Estimated by a model fitted to DFT

1. I41/amd TbAsO4(100) on F-43m InAs(110): ML-r2SCAN+rVV10 work of separation 0.5 J/m²
2. film of Fd-3m LuIr2 (100) on Im-3m Nb (100): ML-r2SCAN+rVV10 work of separation 5.2 J/m²
3. film of I-42d AgAlTe2 (103) on P6_3/mmc MoS2 (0001): ML-r2SCAN+rVV10 work of separation 0.2 J/m²
4. film of Fd-3m SrPd2 (100) on Pm-3m HfRu (100): ML-r2SCAN+rVV10 work of separation 3.6 J/m²
5. film of I4/mcm Ir3Si (110) on Fm-3m Ir (111): ML-r2SCAN+rVV10 work of separation 5.1 J/m²
6. I4/mmm Na2HgO2(001) on Pn-3m SiC2N4(100): ML-r2SCAN+rVV10 work of separation 0.3 J/m²
7. film of Im-3m W (110) on P-43m Cu3NbS4 (110): ML-r2SCAN+rVV10 (remark: this method failed a lab check: work of separation) work of separation 2 J/m²
8. film of P-6m2 ZrTe (11-20) on I4/mmm TiGa3 (001): ML-r2SCAN+rVV10 work of separation 2.2 J/m²
9. film of Pm-3n Nb3Au (110) on P4_12_12 SiO2 (001): ML-r2SCAN+rVV10 (remark: this method failed a lab check: work of separation) work of separation 2.8 J/m²
10. film of P-3m1 Ti2O (10-10) on R-3m PtCoO2 (01-12): ML-r2SCAN+rVV10 work of separation 4.7 J/m²
11. film of Im-3m Nb (110) on Pm-3m NdCd (110): ML-r2SCAN+rVV10 work of separation 2.7 J/m²
12. film of Fm-3m Ag (100) on Pm-3m ZrIr3 (111): ML-r2SCAN+rVV10 work of separation 3 J/m²